{"compound": "AlZnNaS3", "space_group": "Pmn2_1, no. 31", "method": "ML-r2SCAN shifted to the HSE06 gap", "refractive index extrapolated to infinite wavelength": 2.05}
{"compound": "TiCu3Te4", "space_group": "P-43m, no. 215", "method": "ML-r2SCAN+rVV10 shifted to the HSE06 gap", "refractive index extrapolated to infinite wavelength": 3.56}
{"compound": "HfIn3LiSe4", "space_group": "P-43m, no. 215", "method": "ML-r2SCAN shifted to the HSE06 gap", "refractive index extrapolated to infinite wavelength": 2.76}
{"compound": "BaGeS3", "space_group": "P2_1/c, no. 14", "method": "ML-r2SCAN shifted to the HSE06 gap", "refractive index extrapolated to infinite wavelength": 2.24}
{"compound": "CdLaPO", "space_group": "Pmc2_1, no. 26", "method": "ML-r2SCAN shifted to the HSE06 gap", "refractive index extrapolated to infinite wavelength": 2.82}
{"compound": "CeNa3K4F13", "space_group": "R-3, no. 148", "method": "ML-r2SCAN shifted to the HSE06 gap", "refractive index extrapolated to infinite wavelength": 1.476}
{"compound": "Si5O4N4", "space_group": "Amm2, no. 38", "method": "ML-r2SCAN shifted to the HSE06 gap", "refractive index extrapolated to infinite wavelength": 1.70}
{"compound": "thallium tetracyanoborate (TlBC4N4)", "space_group": "I4_1/a, no. 88", "method": "ML-r2SCAN shifted to the HSE06 gap", "refractive index extrapolated to infinite wavelength": 1.73}
{"compound": "Np2AsON", "space_group": "P3m1, no. 156", "method": "ML-r2SCAN shifted to the HSE06 gap", "refractive index extrapolated to infinite wavelength": 3.81}
{"compound": "AlNiLa3S7", "space_group": "P6_3, no. 173", "method": "ML-r2SCAN shifted to the HSE06 gap", "refractive index extrapolated to infinite wavelength": 2.43}
{"compound": "UCsSe3Br", "space_group": "C2/c, no. 15", "method": "ML-r2SCAN shifted to the HSE06 gap with spin–orbit coupling", "refractive index extrapolated to infinite wavelength": 2.55}
{"compound": "Gd2BaSi3O10", "space_group": "P2_1/m, no. 11", "method": "ML-r2SCAN shifted to the HSE06 gap", "refractive index extrapolated to infinite wavelength": 1.71}
{"compound": "NaCuVO4", "space_group": "Imma", "method": "ML-r2SCAN shifted to the HSE06 gap", "refractive index extrapolated to infinite wavelength": 2.00}
{"compound": "BaMg2Bi2", "space_group": "P-3m1", "method": "ML-r2SCAN shifted to the HSE06 gap with spin–orbit coupling", "refractive index extrapolated to infinite wavelength": 3.43}
{"compound": "Mg5Tl9Cl19", "space_group": "I41/a", "method": "ML-r2SCAN+rVV10 shifted to the HSE06 gap", "refractive index extrapolated to infinite wavelength": 1.93}
{"compound": "InBa3N3", "space_group": "P6_3/m, no. 176", "method": "ML-r2SCAN shifted to the HSE06 gap", "refractive index extrapolated to infinite wavelength": 2.67}
{"compound": "Ca2ReO6H", "space_group": "Cm, no. 8", "method": "ML-r2SCAN+rVV10 shifted to the HSE06 gap", "refractive index extrapolated to infinite wavelength": 1.89}
{"compound": "TlIn2Cl3", "space_group": "I-42m", "method": "ML-r2SCAN+rVV10 shifted to the HSE06 gap", "refractive index extrapolated to infinite wavelength": 2.30}
{"compound": "Mn4LiO6", "space_group": "P2_1, no. 4", "method": "ML-r2SCAN+U shifted to the HSE06 gap", "refractive index extrapolated to infinite wavelength": 2.27}
{"compound": "Mo2CrNb2Y2O14", "space_group": "P-1, no. 2", "method": "ML-r2SCAN+U shifted to the HSE06 gap", "refractive index extrapolated to infinite wavelength": 2.33}
{"compound": "SnLi2Br4", "space_group": "C2/m, no. 12", "method": "ML-r2SCAN shifted to the HSE06 gap with spin–orbit coupling", "refractive index extrapolated to infinite wavelength": 2.09}
{"compound": "C4HClN2S2", "space_group": "P2_1/c, no. 14", "method": "ML-r2SCAN+rVV10 shifted to the HSE06 gap", "refractive index extrapolated to infinite wavelength": 2.14}
{"compound": "BaHCO2", "space_group": "P2", "method": "ML-r2SCAN shifted to the HSE06 gap", "refractive index extrapolated to infinite wavelength": 1.69}
{"compound": "tetragonal praseodymium orthovanadate", "space_group": "I4_1/amd, no. 141", "method": "ML-r2SCAN shifted to the HSE06 gap", "refractive index extrapolated to infinite wavelength": 2.01}
{"compound": "Ge16H11ClO2", "space_group": "P-1, no. 2", "method": "ML-r2SCAN+rVV10 shifted to the HSE06 gap", "refractive index extrapolated to infinite wavelength": 2.71}
{"compound": "Zn4OTe3", "space_group": "Pmn21", "method": "ML-r2SCAN+rVV10 shifted to the HSE06 gap", "refractive index extrapolated to infinite wavelength": 2.72}
{"compound": "Au3CsTe2", "space_group": "P-3m1, no. 164", "method": "ML-r2SCAN shifted to the HSE06 gap with spin–orbit coupling", "refractive index extrapolated to infinite wavelength": 2.78}
{"compound": "Li2IrF6", "space_group": "P-31m", "method": "ML-r2SCAN shifted to the HSE06 gap", "refractive index extrapolated to infinite wavelength": 1.65}
{"compound": "Li2Tl2YS4", "space_group": "C2/m", "method": "ML-r2SCAN shifted to the HSE06 gap", "refractive index extrapolated to infinite wavelength": 2.53}
{"compound": "SnN2H8O2Cl2", "space_group": "P2_1/m, no. 11", "method": "ML-r2SCAN+rVV10 shifted to the HSE06 gap", "refractive index extrapolated to infinite wavelength": 1.69}
{"compound": "BeHgTe2", "space_group": "P-42c, no. 112", "method": "ML-r2SCAN+rVV10 shifted to the HSE06 gap", "refractive index extrapolated to infinite wavelength": 3.01}
{"compound": "gallium(III) sulfide (Ga2S3)", "space_group": "P-3m1, no. 164", "method": "ML-r2SCAN+rVV10 shifted to the HSE06 gap", "refractive index extrapolated to infinite wavelength": 2.60}